Estimates for ideal, clean interfaces

| crystal | functional | remark | work of separation [J/m^2] |
|---|---|---|---|
| R-3m B13C2(0001) on Pm-3m SrMg(100) | estimated r2SCAN+rVV10 | - | 2.94 |
| P21 Te2O5(001) on R-3m Ba3P2O8(0001) | estimated r2SCAN+rVV10 | - | 0.32 |
| Os(10-10) with a TaSb2(20-1) overlayer | estimated r2SCAN+rVV10 | - | 2.88 |
| P63/mmc NiSb(0001) on Pmmn CuTe(001) | estimated r2SCAN+rVV10 | - | 1.49 |
| hexagonal GaN(11-20) with a NiPS3(001) overlayer | estimated r2SCAN+rVV10 | - | 0.42 |
| Cu3TaS4(100) with a CaS(100) overlayer | estimated r2SCAN+rVV10 | - | 0.9 |
| CoGe(001) with a ScSb(100) overlayer | estimated r2SCAN+rVV10 | - | 2.24 |
| Ni(001) in contact with LaAlO3(10−14) | estimated r2SCAN+rVV10 | this method failed a lab check: a work of adhesion's change between two substrates | 1.63 |
| Ge4As2Te7(0001) with a Na3P(0001) overlayer | estimated r2SCAN+rVV10 | - | 0.48 |
| ferroelectric orthorhombic ZrO2(100) with a Co2Si(100) overlayer | estimated r2SCAN+rVV10 | this method failed a lab check: work of separation | 2.14 |
| P63/mmc C(0001) on P6/mmm ThNi2(0001) | estimated r2SCAN+rVV10 | - | 0.68 |
| Tl(0001) in contact with AlN(10−10) | estimated r2SCAN+rVV10 | this method failed its lab check | 0.95 |
| TiH2(112) with a CoSi2(110) overlayer | estimated r2SCAN+rVV10 | - | 2.5 |
| C2/m TiO(20-1) on I4/mmm MoSi2(001) | estimated r2SCAN+rVV10 | - | 2.61 |
| BiF3(010) with a SrAl4O7(001) overlayer | estimated r2SCAN+rVV10 | - | 1.96 |
| Fm-3m Cu(110) on Pm-3m TiIr3(100) | estimated r2SCAN+rVV10 | - | 3.94 |